Output of a DFT surrogate for materials that may not exist.

We ran ML-r2SCAN on YBiS3 (space group #161) and found that its maximum longitudinal piezoelectric strain constant is 27.4 pC/N.

When Cl2O2F3 (space group #9) is calculated with ML-r²SCAN+U and HSE06, the maximum longitudinal piezoelectric strain constant is 10.8 pC/N.

When CdAg2SiS4 (space group #121) is calculated with ML-r2SCAN, the maximum longitudinal piezoelectric strain constant is 8.2 pC/N.

When CeCrSbO6 (space group #102) is calculated with ML-PBEsol+U, the maximum longitudinal piezoelectric strain constant is 1.7 pC/N.

When Ca3La3Al5O15 (space group #186) is calculated with ML-r2SCAN, the maximum longitudinal piezoelectric strain constant is 1.3 pC/N.

When Ca2GaInO5 (space group Ima2) is calculated with ML-r2SCAN, the maximum longitudinal piezoelectric strain constant is 5.2 pC/N.

When Y2Al2GeS8 (space group Cmc21) is calculated with ML-r2SCAN, the maximum longitudinal piezoelectric strain constant is 8.1 pC/N.

When Co3MnS4 (space group P-43m) is calculated with ML-r²SCAN+U and PBEsol+U, the maximum longitudinal piezoelectric strain constant is 5.2 pC/N.

When MgSrBaP2 (space group #36) is calculated with ML-r²SCAN+rVV10 and r²SCAN, the maximum longitudinal piezoelectric strain constant is 19.0 pC/N.

When VLaCa2N4 (space group #31) is calculated with ML-r2SCAN, the maximum longitudinal piezoelectric strain constant is 49.7 pC/N.

We ran ML-r²SCAN+rVV10 and r²SCAN on defect chalcopyrite Al2HgTe4 and found that its maximum longitudinal piezoelectric strain constant is 4.0 pC/N.

We ran ML-r2SCAN on Li2NiSiO4 (lithium nickel orthosilicate) (space group #7) and found that its maximum longitudinal piezoelectric strain constant is 8.8 pC/N.

We ran ML-r2SCAN on MoTa12O33 (space group #5) and found that its maximum longitudinal piezoelectric strain constant is 0.5 pC/N.

We ran ML-r2SCAN on BeZnSe2 (space group #33) and found that its maximum longitudinal piezoelectric strain constant is 0.9 pC/N.

We ran ML-r²SCAN+U and HSE06 on MoYS4 (space group #5) and found that its maximum longitudinal piezoelectric strain constant is 9.6 pC/N.

We ran ML-r2SCAN on Y3WO9B (space group #173) and found that its maximum longitudinal piezoelectric strain constant is 4.8 pC/N.

We ran ML-r2SCAN on TaBO4 (tantalum orthoborate) (space group #33) and found that its maximum longitudinal piezoelectric strain constant is 3.2 pC/N.

When WTa12O33 (space group #5) is calculated with ML-r2SCAN, the maximum longitudinal piezoelectric strain constant is 0.6 pC/N.

When V2MgCuO7 (space group #5) is calculated with ML-r²SCAN and HSE06, the maximum longitudinal piezoelectric strain constant is 3.1 pC/N.

We ran ML-r2SCAN on Be2Sm2SiO7 (space group #113) and found that its maximum longitudinal piezoelectric strain constant is 2.4 pC/N.

We ran ML-r2SCAN on Bi4Si3O12 (space group I-43d) and found that its maximum longitudinal piezoelectric strain constant is 0.9 pC/N.

We ran ML-r²SCAN and PBEsol+U on Sr6CrC2N7 (space group #18) and found that its maximum longitudinal piezoelectric strain constant is 6.8 pC/N.

We ran ML-r²SCAN+U and HSE06 on Bi2CuVO6 (space group R3) and found that its maximum longitudinal piezoelectric strain constant is 86.0 pC/N.

When MgCs2SiS4 (space group #8) is calculated with ML-PBEsol+U, the maximum longitudinal piezoelectric strain constant is 5.1 pC/N.

We ran ML-r²SCAN+U and HSE06 on MgCoMn3O8 (space group Cm) and found that its maximum longitudinal piezoelectric strain constant is 1.8 pC/N.

When ScNb3As6O24 (space group #146) is calculated with ML-r2SCAN, the maximum longitudinal piezoelectric strain constant is 2.6 pC/N.

We ran ML-r²SCAN+rVV10 and r²SCAN on ordered Ga0.875Al0.125As (space group #216) and found that its maximum longitudinal piezoelectric strain constant is 2.2 pC/N.

We ran ML-r2SCAN on RbIO3 (space group R3c) and found that its maximum longitudinal piezoelectric strain constant is 49.0 pC/N.

We ran ML-r2SCAN on CdTiO3 (cadmium metatitanate) (space group #160) and found that its maximum longitudinal piezoelectric strain constant is 60.5 pC/N.

We ran ML-r²SCAN+rVV10 and PBEsol+U on CrAgP2O6 (space group #5) and found that its maximum longitudinal piezoelectric strain constant is 2.2 pC/N.

When LiIO3 (space group R3c) is calculated with ML-r2SCAN, the maximum longitudinal piezoelectric strain constant is 54.5 pC/N.

When HfMnZr2O7 (space group C2) is calculated with ML-r2SCAN, the maximum longitudinal piezoelectric strain constant is 5.1 pC/N.